Estimates, from a fitted model

# ML-estimated formation enthalpy [eV per atom]
Cd2Si, 0.02
Zn0.9Cd0.1Se (F-43m), -0.8
AgGeS, -0.20
Tm0.4Zr0.6, -0.10
MgF2(H2O)6, -1.4
K5Sb8 (P21/c), -0.38
Cs2Rb2TeO5, -1.7
Al3Ni, -0.41